Estimated by a model fitted to DFT

formula, theory, work of separation [J/m²]
Ni3N (0001) on top of Ir (110), surrogate r²SCAN+rVV10, 5
Pd7Se2 (100) on top of ScRh3 (111), surrogate r²SCAN+rVV10, 3.2
Ir2P (100) on top of VB2 (10-11), surrogate r²SCAN+rVV10, 5
TaGe2 (10-11) on top of Mo2C (010), surrogate r²SCAN+rVV10, 3.7